Crystal & Space group & Theory & Remark & Result \\
\hline
Sm$_{2}$PdZn$_{6}$In & R-3m, no. 166 & ML-r2SCAN meta-GGA & - & heat of formation -0.4 eV atom⁻¹ \\
a-Si$_{46}$B$_{49}$O$_{5}$ (mass density 2.184 g cm⁻³) & - & ML-r2SCAN+rVV10 & a learned potential made the glass & E-modulus 136 GPa \\